Machine-learning estimates for materials that may not exist (not first-principles results):

Formula; Space group; System; Method; Remark; Result
NiMn2Ge2; Pmma; (Ge_Mn + Mn_Ge) defect complex, charge: 0; ML-r2SCAN; -; energy cost of swapping two nearby atoms 1.61 eV
Al2MgSbAsSe4; P2_1; -; ML-r2SCAN; -; electron effective mass 0.58 mₑ
HfSiO4–Pt3Tc interface, interfacial oxygen 2 nm⁻²; -; -; ML-r2SCAN; a learned potential made the glass; unrelaxed interfacial separation energy per unit area 1.26 J m⁻²
zinc sulfide (ZnS); P6_422; Mg(Zn); an ML model of the study of a defect (r2SCAN+rVV10, against HSE06's band edges); further charges may be stable; mid-gap defect formation energy in the most favourable chemical-potential limit 0.17 eV
Ag2Cd4GeTe7; I-4; -; ML-evGW0; -; estimated E_g 1.03 eV
Ba3Mg3Mo2N8; Pmn21; Mg migration by the vacancy mechanism, charge: 2, path: the easiest; ML-r2SCAN on a learned potential's paths; -; migration barrier E_m 1.90 eV
a-Ba0.6Si0.4O0.7N0.47; -; -; ML-r2SCAN+rVV10; a learned potential made the glass; tensile modulus 55 GPa
YbO2F2; C2/m; -; ML-HSE06; -; estimated E_g 2.34 eV
cubic TiPtSn(100) on a cubic InAs(110) substrate; -; -; ML-r2SCAN+rVV10; this method failed a lab check; work per unit area to separate the interface into two free surfaces 1.75 J m⁻²
orthorhombic PtSi(100) on an orthorhombic GeS(100) substrate; -; -; ML-r2SCAN+rVV10 with HSE06 band edges; this method failed a lab check; Schottky barrier height for electrons 0.88 eV
V7NbSc2Zr7C9; P3m1; (0001) slab; ML-r2SCAN; -; E_surf 1.72 J m⁻²
Pm-3m TaIr3(100) on Cmc21 SrBi2Ta2O9(100); -; -; ML-r2SCAN+rVV10; this method failed a lab check; work per unit area to separate the interface into two free surfaces 3.58 J m⁻²